Machine-learning estimates, not calculations

When the Hf–vacancy pair (Hf_C–V_C) in diamond (C) is calculated with ML-estimated HSE06, the binding energy (positive if they attract) (Hf_C(0) + v_C(-1) → Hf_C–v_C(-1)) is 8.27 eV.
We ran ML-estimated HSE06 on a Mn dopant on a Hf site complexed with a Sc dopant on a Hf site (Mn_Hf–Sc_Hf) in m-HfO2 and found that its binding energy (positive if they attract) (Mn_Hf(+1) + Sc_Hf(0) → Mn_Hf–Sc_Hf(+1)) is 0.56 eV.